ML estimates:

- Ti3N3F in P4/mmm, #123: ML-r2SCAN meta-GGA (remark: without LO-TO splitting) highest phonon wavenumber at q = 0 (without LO–TO splitting) 689 cm^-1
- Mn4MgSeTe4 in C2/m, #12: ML-r2SCAN+rVV10 (remark: without LO-TO splitting) highest phonon wavenumber at q = 0 (without LO–TO splitting) 220 cm^-1
- Sb2O(SeO4)2 in P41212, #92: ML-r2SCAN meta-GGA (remark: without LO-TO splitting) highest phonon wavenumber at q = 0 (without LO–TO splitting) 928 cm^-1
- Ac8NbFe2Mo2O21 in P2, #3: ML-r2SCAN+U (remark: without LO-TO splitting) highest phonon wavenumber at q = 0 (without LO–TO splitting) 736 cm^-1
- K4Na8Sr3Br18 in Cmcm, #63: ML-r2SCAN+rVV10 (remark: without LO-TO splitting) highest phonon wavenumber at q = 0 (without LO–TO splitting) 199 cm^-1
- CrFe3Mo3O14 in C2: ML-r2SCAN+U (remark: without LO-TO splitting) highest phonon wavenumber at q = 0 (without LO–TO splitting) 919 cm^-1
- In5SnPdSi2O8S in I4, #79: ML-r2SCANh (remark: without LO-TO splitting) highest phonon wavenumber at q = 0 (without LO–TO splitting) 953 cm^-1
- B2TeS2 in I41md: ML-r2SCAN meta-GGA (remark: without LO-TO splitting) highest phonon wavenumber at q = 0 (without LO–TO splitting) 787 cm^-1
- AgGa5Se4S4 in P-42m: ML-r2SCAN meta-GGA (remark: without LO-TO splitting) highest phonon wavenumber at q = 0 (without LO–TO splitting) 367 cm^-1
- Rb2GeO3 in Cmcm, #63: ML-HSE06 hybrid DFT (remark: without LO-TO splitting) highest phonon wavenumber at q = 0 (without LO–TO splitting) 833 cm^-1
- Ca2YCr3O8 in R-3m: ML-r2SCAN meta-GGA (remark: without LO-TO splitting) highest phonon wavenumber at q = 0 (without LO–TO splitting) 652 cm^-1
- CuCoPt2O6 in Cmmm, #65: ML-r2SCAN meta-GGA (remark: without LO-TO splitting) highest phonon wavenumber at q = 0 (without LO–TO splitting) 706 cm^-1
- RhPdGe3 in I4mm, #107: ML-r2SCAN meta-GGA (remark: without LO-TO splitting) highest phonon wavenumber at q = 0 (without LO–TO splitting) 252 cm^-1
- FeGaTeS6 in P-31c, #163: ML-r2SCAN+U (remark: without LO-TO splitting) highest phonon wavenumber at q = 0 (without LO–TO splitting) 355 cm^-1
- Nd6Hf5Ge7C3 in P21212, #18: ML-r2SCAN meta-GGA (remark: without LO-TO splitting) highest phonon wavenumber at q = 0 (without LO–TO splitting) 674 cm^-1
- Sr3Cd2H5Cl5 in Pbcm: ML-r2SCAN meta-GGA (remark: without LO-TO splitting) highest phonon wavenumber at q = 0 (without LO–TO splitting) 1570 cm^-1